Rough figures, taken from calculations and perturbed at random

Within approximate r2SCAN, the +3 state of As on interstitial sites in 4H-SiC is found to have an energy barrier for diffusion (excluding formation) (within the (0 0 1) plane) of 2.36 eV.
A single Fe atom replacing Ga as a nearest neighbour of Sc substituting for Ga in wurtzite GaN was studied in approximate HSE06, where its transition level above valence band (0/-1) equals 2.58 eV.
Within approximate HSE06, the Ca_Hf substitutional defect next to W on the Hf sublattice in monoclinic HfO2 is found to have a fixed-charge binding energy (q = 0) of 1.4 eV.
Within approximate HSE06, selenium replacing a silicon atom paired with tin substituting for silicon in silicon is found to have a transition level below conduction band (+1/0) of 0.51 eV.
Within approximate HSE06, one Be atom in place of a host Al atom paired with a vacancy on the Al sublattice at nearest-neighbour distance in wurtzite AlN (remark: Be_Al–v_Al can rearrange into a lower defect; v_Al can rearrange into a lower defect) is found to have a binding energy associated with Be_Al(-1) + v_Al(0) → Be_Al–v_Al(-1) of 0.28 eV.